trigonal Ta2C(0001)/monoclinic La2Si2O7(001) interface; ML-r2SCAN+rVV10 with HSE06 band edges (remark: this method failed a lab check); n-SBH: 2.73 eV
Ga12LaMgRu10 (P-42m); ML-DFT (r2SCAN); modulus of rigidity: 77 GPa